Estimates, from a fitted model

ML-estimated band gap [electron volts]:
Sb₂S₀.₈Se₂.₂: 1.25
CsS0.9Te0.1: 2.26
LaMg0.6Zn1.4H7Pd: 1.66
AgCN₀.₂₅O₀.₇₅: 2.50
Li₀.₉₅Na₀.₀₅Cu₃TiSe₄: 1.86
HgOBr: 2.39
As₁₁Cd₁₂Ce₂Cs₃: 0.54
CoInKTe₃: 0.95
SnAlN0.8B0.2O4: 4.00
Hg₃K₂S₆Si: 2.60
Ba3CaAs2O9: 5.14
Ag₂MgS₄Sn: 2.17
FeGe₄P₄: 0.94
Cu₀.₁₈Zn₀.₈₂Cr₂Se₄ [Fd3̄m, No. 227]: 1.17
FNW: 1.64
Ag5AlSe4 [P21/m]: 1.25
BaNb2P2Se11: 1.40
Al₀.₉₇Ga₀.₀₃As: 2.24
Gd₄O₄S₄Ti: 1.11
O₆RbSn₃Ta: 2.54
I₆Li₂S: 1.74
S₄Sb: 1.92
Ba₂Co₂LiN₃ [C2/c, No. 15]: 0.51
Zr₀.₀₄Ti₀.₉₆PbO₃: 3.67
AuBaCl₁₂I₄: 2.02
Na₃Mo₀.₅W₀.₅O₄F: 4.64
AsCdLuO: 1.53
Li2.4As0.81Se0.19: 1.88
LiMn₀.₉₆Fe₀.₀₄O₂: 1.95
arsenic trifluoride: 6.23
Ag₀.₀₅₂Cu₀.₅₉₈Ga₀.₆₁₅Ge₀.₃₇₅S₂ [I4̄2d, No. 122]: 2.36
GaAs0.98N0.02: 1.27